Estimates, from a fitted model

# ML-estimated band gap [eV]; ML-estimated Debye characteristic temperature [kelvins]; ML-estimated formation enthalpy [eV/atom]; ML-estimated coefficient of linear thermal expansion [10⁻⁶ K⁻¹]; ML-estimated polycrystalline Young's modulus [GPa]
Ba₂FeH₆O₆ is 2.89, 310, -1.71, 18.6, 51
Na₆BSb₃ is 1.28, 210, -0.37, 29.4, 26
ErSbO₄ is 4.27, 420, -2.70, 6.8, 180
Na₃Mg(BO₂)₅ is 4.51, 510, -2.62, 17.9, 77
CsZn₃In₂SbO₈ is 3.06, 310, -1.77, 9.8, 90
NaAsV₀.₄I₃.₆O₁₂ is 3.11, 260, -0.81, 23.4, 47
Sr₃MgP₂O₉ is 7.32, 510, -3.25, 12.5, 140
MoCeS3.2Te0.8 is 0.95, 240, -1.29, 12.4, 62
CsP₀.₇₅Sb₀.₂₅S₆ is 2.59, 180, -0.56, 26.8, 18
ordered AlP₀.₅Sb₀.₅ is 1.84, 370, -0.49, 4.2, 100
neodymium samarium magnesium selenide (NdSmMgSe₄) is 2.01, 230, -1.94, 11.3, 66
Er(GaS₂)₃ is 2.82, 290, -1.29, 10.1, 68
Gd₂SiO₅ is 6.36, 410, -3.66, 7.6, 150
Ce₁₅B₈S₂₅ is 1.52, 310, -1.90, 11.4, 100
cubic magnesium scandium chromium sulfide (MgSc₁.₉Cr₀.₁S₄) (Fd3̄m) is 2.76, 370, -1.98, 7.9, 74
barium sodium copper oxide (Ba₂NaCu₃O₅) is 1.02, 320, -1.72, 15.5, 90
Ge₀.₀₃Ru₀.₉₇SbS is 0.91, 410, -0.47, 8.3, 210
Cs4InAs3Se7 is 1.78, 130, -0.82, 26.5, 21
potassium rubidium tin selenide (K₃RbSn₃Se₈) is 2.10, 150, -0.90, 23.8, 24
In₀.₇₄Ga₀.₂₆As₀.₃P₀.₇ is 1.41, 310, -0.37, 5.8, 90
RbBGeSe4 is 2.35, 170, -0.62, 22.5, 26
Rb₃Na₄B₇O₁₄ is 5.63, 360, -2.52, 22.0, 48
Ba3AlTe5 is 1.53, 160, -1.56, 17.3, 40
LiMgAs₀.₅₅V₀.₄₅O₄ is 3.56, 580, -2.44, 11.7, 140
AuF₃S₃Sr₃ is 2.04, 270, -2.59, 18.4, 70
Li2BiI5 is 1.72, 130, -0.85, 33.1, 21
Cs3Bi1.02Sb0.98Br9 is 2.39, 130, -1.32, 34.0, 19
Cd₀.₀₃In₀.₉₈Te₀.₀₂As₀.₉₇ is 0.52, 240, -0.28, 5.0, 67
LiCdCO₃F is 5.45, 360, -1.96, 15.6, 69
SiHo2Te5 is 0.82, 180, -1.02, 13.3, 51
Cs₃Sb₁.₈₆Bi₀.₁₄Br₉ is 2.48, 130, -1.31, 34.8, 18
Bi2As0.8Sb0.2S2 is 0.73, 180, -0.25, 14.9, 48